Estimated by a model fitted to DFT

{"formula": "Fm-3m PtSn2(110) on Pm-3m KZnF3(110)", "xc": "surrogate r2SCAN+rVV10", "remark": "this method failed a lab check: work of separation", "work of separation [J m-2]": 0.4}
{"formula": "B-ended W2B(001)–Pt(111) interface", "xc": "surrogate r2SCAN+rVV10", "remark": "this method has passed no lab check, and failed one on pairs that react", "work of separation [J m-2]": 4.5}
{"formula": "CaO(110)–Ag(001) interface", "xc": "surrogate r2SCAN+rVV10", "remark": "this method failed a lab check: a work of adhesion's change between two substrates", "work of separation [J m-2]": 1.2}
{"formula": "ZnGa2S4(100) (I-4)/Ca2Ta2O7(100) (Fd-3m)", "xc": "surrogate r2SCAN+rVV10", "work of separation [J m-2]": 1.1}
{"formula": "BiOCl(001)–Nb(110) interface", "xc": "surrogate r2SCAN+rVV10", "remark": "this method failed a lab check: a work of adhesion's change between two substrates", "work of separation [J m-2]": 1.2}
{"formula": "TbZn(111) (Pm-3m)/ZrB2(0001) (P6/mmm)", "xc": "surrogate r2SCAN+rVV10", "work of separation [J m-2]": 3.9}
{"formula": "Co2AlSi2(01-11) (P-3m1)/Ni2In3(0001) (P-3m1)", "xc": "surrogate r2SCAN+rVV10", "work of separation [J m-2]": 1.9}
{"formula": "LaCd(110) (Pm-3m)/Dy2O2Te(103) (I4/mmm)", "xc": "surrogate r2SCAN+rVV10", "remark": "this method failed a lab check: work of separation", "work of separation [J m-2]": 1.5}
{"formula": "Ni3Se2(11-20) (R32)/Mo5Si3(110) (I4/mcm)", "xc": "surrogate r2SCAN+rVV10", "work of separation [J m-2]": 4.2}
{"formula": "VTc(111) (Pm-3m)/HfSe2(0001) (P-3m1)", "xc": "surrogate r2SCAN+rVV10", "remark": "this method failed a lab check: work of separation", "work of separation [J m-2]": 1.5}
{"formula": "CuAl(001) (C2/m)/LaCuOS(102) (P4/nmm)", "xc": "surrogate r2SCAN+rVV10", "remark": "this method failed a lab check: work of separation", "work of separation [J m-2]": 1.7}
{"formula": "V3Sb(110) (Pm-3n)/HfTe5(010) (Cmcm)", "xc": "surrogate r2SCAN+rVV10", "work of separation [J m-2]": 2.6}
{"formula": "Imm2 Cu2GeTe3(010) on C2/m NbSb2(001)", "xc": "surrogate r2SCAN+rVV10", "work of separation [J m-2]": 1.5}
{"formula": "ZrRh3(111) (Pm-3m)/Ti2InN(0001) (P63/mmc)", "xc": "surrogate r2SCAN+rVV10", "work of separation [J m-2]": 5.3}
{"formula": "LaSb(100) (Fm-3m)/Zr(0001) (P63/mmc)", "xc": "surrogate r2SCAN+rVV10", "work of separation [J m-2]": 2}
{"formula": "SrSi6N8(100) (Imm2)/SrCaSi(100) (Pnma)", "xc": "surrogate r2SCAN+rVV10", "work of separation [J m-2]": 2}